Estimates for ideal, clean interfaces

| formula | theory | remark | ideal work of separation (W_sep) [J/m2] |
|---|---|---|---|
| Fm-3m CoO(100) on Ima2 Ba2In2O5(100) | estimated r2SCAN+rVV10 | - | 1.2 |
| hexagonal NbN(10-10)/half-Heusler NbFeSb(110) stack | estimated r2SCAN+rVV10 | this method failed a lab check: work of separation | 2.1 |
| cubic HfO2(110)/sillenite Bi12SiO20(110) stack | estimated r2SCAN+rVV10 | - | 1.6 |
| Fm-3m Cu(111) on Cc Cu2GeS3(010) | estimated r2SCAN+rVV10 | this method failed a lab check: work of separation | 1.6 |